# A fitted model's guesses

Calculations on a La2Au2Cd(110) slab in P4/mbm, #127 with ML-DFT-r2SCAN yield a work function Φ of 3.58 eV.

Calculations on Hg2GeTe4 in Cc, #9 (temperature: 300) with ML-r2SCAN+rVV10 yield a κL (avg., isotopically pure, 300 K, r2SCAN-BTE) of 0.57 W/(m K).

Calculations on an isolated Mn impurity in titanium in Im-3m, #229 with ML-DFT-r2SCAN yield a solution enthalpy referenced to the pure solute element of -0.11 eV.

With ML-DFT-r2SCAN, we obtain for MgGa2GeN4 in Pmn21, #31 a bulk modulus B of 180 GPa.

Calculations on Fm-3m CaF2(111) on R-3m Sb2Te3(0001), fit 2 with ML-r2SCAN+rVV10 with HSE06 band edges yield a valence band offset (CaF2 relative to Sb2Te3) of -4.89 eV.

With ML-r2SCAN+rVV10, we obtain for Cs2U2PuS6 in C2/m, #12 an elastic shear modulus of 18.5 GPa.

With ML-HSE06+SOC, we obtain for a Cd0.75Mg0.25S0.4375Se0.5625/AlSb heterostructure, (110) orientation, at the in-plane lattice constant of ZnTe (remark: this method failed a lab check) a conduction band offset (AlSb relative to Cd0.75Mg0.25S0.4375Se0.5625) of 1.08 eV.

With ML-DFT-PBEsol, we obtain for In7Si in P21/m, #11 an estimated bandgap of 0.00 eV.

With ML-r2SCAN+rVV10, we obtain for PuSb2TeO in Pbam (remark: without LO-TO splitting) a highest optical phonon frequency at Γ of 462 cm⁻¹.

Calculations on monolayer ZrNCl contacted by Cu(110) with ML-r2SCAN+rVV10 with HSE06 band edges (remark: this method failed a lab check) yield a φBn of 0.05 eV.

With ML-DFT-r2SCAN, we obtain for lithium thioindate in I-42d, #122 an ion-clamped dielectric constant (r²SCAN) of 4.61.

With ML-DD-RSH-CAM, we obtain for S vacancy in LiKS in I4/mmm (remark: further charges may be stable) a (0/1+) level relative to the valence band maximum of 3.50 eV.

Calculations on Ba2Ca4SiSn2 in I4/mmm, #139 with ML-DFT-r2SCAN yield a bulk modulus B of 31.2 GPa.

Calculations on Fe13Pt28Rh2 in Pmm2, #25 with ML-DFT-r2SCAN yield a resistivity ρ at 300 K of 20.5 μΩ·cm.

Calculations on Sr3Pt2Rh9 in Immm, #71 with ML-DFT-r2SCAN yield a free-carrier plasma frequency of 3.45 eV.

With ML-HSE06+SOC, we obtain for an InAlP (In fraction 0.6875)/InGaP (In fraction 0.8125) heterostructure, (001) orientation, at the in-plane lattice constant of InP (remark: this method failed a lab check) a valence band offset (In0.6875Al0.3125P relative to In0.8125Ga0.1875P) of -0.11 eV.